Estimated by a model fitted to DFT

{"formula": "orthorhombic TiSi(210)/cubic CoSi(100) interface", "xc": "ML-estimated r2SCAN+rVV10", "work of separation (WoS) [J m⁻²]": 3.08}
{"formula": "Ru(0001)/RhSi(001) (FeSi type)", "xc": "ML-estimated r2SCAN+rVV10", "remark": "this method has passed no lab check, and failed one on pairs that react", "interfacial cleavage energy [J m⁻²]": 4.17}
{"formula": "cubic Ge(111)/tetragonal AgLaOS(001) interface", "xc": "ML-estimated r2SCAN+rVV10", "work of separation (WoS) [J m⁻²]": 1.26}
{"formula": "P42/mnm IrO2(100) on C2/m CuNbO3(110)", "xc": "ML-estimated r2SCAN+rVV10", "remark": "this method failed a lab check: work of separation", "work of separation (WoS) [J m⁻²]": 1.96}
{"formula": "trigonal Sb2Te(0001)/tetragonal V8N(100) interface", "xc": "ML-estimated r2SCAN+rVV10", "work of separation (WoS) [J m⁻²]": 2.64}
{"formula": "hexagonal WC(10-11)/cubic Yb(111) interface", "xc": "ML-estimated r2SCAN+rVV10", "work of separation (WoS) [J m⁻²]": 2.59}
{"formula": "bcc V(100)/cubic MgS(100) interface", "xc": "ML-estimated r2SCAN+rVV10", "remark": "this method failed a lab check: work of separation", "work of separation (WoS) [J m⁻²]": 1.46}
{"formula": "rhombohedral GeTe(11-20)/rhombohedral RbLaS2(10-14) interface", "xc": "ML-estimated r2SCAN+rVV10", "work of separation (WoS) [J m⁻²]": 0.46}